Rough figures, taken from calculations and perturbed at random.

For a (112̄1) grain boundary in ruthenium doped interstitially with oxygen at position 2, approximate r²SCAN gives the segregation energy normalised per defect as -1.3 eV.
Entry for a Σ5(310) grain boundary in Mo with C in hole 1: approximate r2SCAN (Ansatz, on a learned potential's structure, mesh ang: 32) segregation energy normalised per defect = -2.51 eV.
When a (112̄2) grain boundary in ruthenium doped interstitially with oxygen at position 3 is treated with approximate r2SCAN (Ansatz, on a learned potential's structure, grain ang: 15, mesh ang: 32, relaxed ang: 10), the segregation energy normalised per defect is about -0.28 eV.
[approximate r²SCAN] The segregation energy normalised per defect for a Σ7 twist (111) grain boundary in Cu with P for its tight atom is about 0.1 eV.
Density functional theory with approximate r2SCAN (Ansatz, on a learned potential's structure, mesh ang: 48) puts the segregation energy normalised per defect for a Σ3(112) GB in W with Si segregated to the large-volume substitutional site at about -0.3 eV.
For a Σ27(115) grain boundary in Cu with its roomy atom taken out and its tight atom taken out, the segregation energy normalised per defect at the approximate r²SCAN level of theory is -1.43 eV.
In the case of a Σ19(331) grain boundary in Cu with substitutional S at the loose site (2-fold supercell), the segregation energy normalised per defect from approximate r2SCAN (Ansatz, on a learned potential's structure, coarse mesh) is -0.79 eV.
Modelling a Σ3(111) grain boundary in Cu with C in hole 1 and its roomy atom taken out and S for its tight atom, in a 4-fold cell with approximate r2SCAN (Ansatz, on a learned potential's structure, mesh ang: 32), one finds that the segregation energy normalised per defect is -0.2 eV.
In this work, the segregation energy normalised per defect for Cu Σ5(310) GB model 2 with C_i at site 2 and S_Cu at the tight site at the approximate r2SCAN (VASP, on a learned potential's structure, cutoff ev: 450, grain ang: 15, mesh ang: 32, relaxed ang: 11) level is -0.55 eV.
For a system consisting of the Σ11(113) boundary of cobalt with H solute in interstice 1, the approximate LDA (VASP, mesh ang: 32) segregation energy normalised per defect is -0.23 eV.
